These calculated values have been blurred a little, so none is exact

- 4H-SiC, nearest-neighbour pair of the H interstitial and N at a site normally held by C: approximate HSE06 binding energy (positive if they attract) (between neutral defects) 2.62 eV
- polar orthorhombic HfO2, Hf vacancy beside Si at a Hf site: approximate HSE06 (remark: the host may rearrange around Si_Hf–v_Hf(0); v_Hf(0) can rearrange into a lower defect; the host may rearrange around v_Hf(0); v_Hf can rearrange into a lower defect) binding energy for all-neutral constituents 1.35 eV
- rutile SnO2 (space group P42/mnm), Zn_Sn-Zn_Sn complex: approximate HSE06 (remark: the host may rearrange around Zn_Sn–Zn_Sn(0)) pair binding energy (Zn_Sn(0) + Zn_Sn(0) → Zn_Sn–Zn_Sn(0)) 1.91 eV
- α-quartz SiO2, S_O-Zr_Si complex: approximate HSE06 binding energy of the complex formed via S_O(+1) + Zr_Si(0) → S_O–Zr_Si(+1) 0.99 eV
- monoclinic ZrO2, Sc on Zr's site next to a vacancy of O: approximate HSE06 neutral complex dissociation energy 3.82 eV
- θ-Al2O3, nearest-neighbour pair of one Si atom in place of a host Al atom and Si occupying one Al site: approximate HSE06 fixed-charge binding energy (q = -2) 1.81 eV
- hexagonal BN, N_B substitutional defect and B occupying one N site side by side: approximate HSE06 energy released by the reaction B_N(0) + N_B(+1) → B_N–N_B(+1) 5.26 eV
- wurtzite AlN, nearest-neighbor pair of titanium on the aluminum site and carbon in place of one nitrogen atom: approximate HSE06 binding energy of the 0 complex 1.16 eV